Machine-learning estimates, not calculations

## α-quartz SiO2, B_Si-V_Si pair
estimated HSE06 results
binding energy of the neutral pair: 1.58 eV

## wurtzite GaN, Hf on Ga's site next to interstitial Be
surrogate HSE06 results
binding energy for Hf_Ga(+1) + Be_i(+2) → Hf_Ga–Be_i(+3): -0.89 eV

## bixbyite In2O3, complex of Cl in place of one O atom and Nb in place of one In atom
ML-HSE06 results
binding energy with the Fermi level at the host's own trapped hole's level: -0.9 eV

## periclase (MgO), Sn_Mg-Ti_Mg complex
ML-estimated HSE06 results
binding energy (positive if they attract) (between neutral defects): 0.37 eV

## monoclinic gallia, defect pair of vanadium at an interstitial site and a fluorine atom occupying an oxygen lattice site
ML-estimated hybrid DFT (HSE06) results
binding energy (positive if they attract) (F_O(+1) + vanadium_i(+1) → F_O–vanadium_i(+2)): -0.32 eV

## 4H-SiC, C_i-Na_i complex
ML-HSE06 results
binding energy evaluated at the conduction band's bottom: 2.05 eV

## monoclinic ZrO2, extra, interstitial nitrogen atom next to an oxygen atom at an interstitial site
ML-HSE06 results
binding energy (positive if they attract) (Fermi level at mid-gap): 1.1 eV

## monoclinic HfO2, nearest-neighbor pair of a Cu interstitial and P at an O site
ML-HSE06 results
binding energy of the complex formed via P_O(+4) + Cu_i(+2) → P_O–Cu_i(+6): -0.52 eV

## beta-Si3N4, complex of a Hf_Si substitution and substitutional selenium on the nitrogen sublattice
ML-estimated HSE06 results
binding energy (positive if they attract) (Hf_Si(0) + Se_N(+1) → Hf_Si–Se_N(+1)): -0.02 eV

## zinc-blende GaAs, S on As's site next to interstitial As
ML-HSE06 results
binding energy (attraction positive) for S_As(+1) + As_i(0) → S_As–As_i(+1): 0.38 eV

## wurtzite BeO (P63mc), Ni_Be-W_Be pair
surrogate HSE06 results
reaction energy gain for Ni_Be(-2) + W_Be(0) → Ni_Be–W_Be(-2): 1.3 eV

## θ-Al2O3 (C2/m), Nb on Al's site next to interstitial Cu
surrogate HSE06 results
stabilization energy of the pair in Nb_Al(+2) + Cu_i(+2) → Nb_Al–Cu_i(+4): -1.48 eV